Predictions of a model fitted to DFT for materials that may not exist

When a substitutional magnesium impurity at the indium site in IGZO (Cmcm) is calculated with ML-HSE06 hybrid DFT (remark: further charges may be stable), the acceptor level (0/-) above E<sub>v</sub> is 0.7 eV.
We ran ML-r²SCAN with HSE06 band edges on Al on Sn's site in Zn2SnO4 (Imma) (remark: further charges may be stable) and found that its acceptor level (0/-) above E<sub>v</sub> is 0.8 eV.
We ran ML-r²SCAN with HSE06 band edges on Sb on Se's site in Rb2YSbSe2S2 (R-3m) (remark: further charges may be stable) and found that its acceptor level (0/-) above E<sub>v</sub> is 0.5 eV.
We ran ML-r²SCAN with HSE06 band edges on C on As's site in Sr3Ga2As4 (C2/c) (remark: further charges may be stable) and found that its acceptor level (0/-) above E<sub>v</sub> is 0.0 eV.
When a substitutional lithium impurity at the zinc site in ordered ZnTe<sub>0.5</sub>Se<sub>0.5</sub> (R3m) is calculated with ML-DD-RSH-CAM (remark: further charges may be stable), the acceptor level (0/-) above E<sub>v</sub> is 0.0 eV.
When a substitutional magnesium impurity at the lanthanum site in AlBeLa<sub>3</sub>S<sub>7</sub> (P6<sub>3</sub>) is calculated with ML-r²SCAN with HSE06 band edges (remark: further charges may be stable), the acceptor level (0/-) above E<sub>v</sub> is 0.6 eV.
We ran ML-r²SCAN with HSE06 band edges on a substitutional iron impurity at the tantalum site in lithium metatantalate (R3c) (remark: further charges may be stable) and found that its acceptor level (0/-) above E<sub>v</sub> is 2.0 eV.
We ran ML-HSE06 hybrid DFT on an oxygen vacancy defect in Ge<sub>2</sub>C<sub>2</sub>O<sub>6</sub> (Pc) (remark: further charges may be stable) and found that its acceptor level (0/-) above E<sub>v</sub> is 3.6 eV.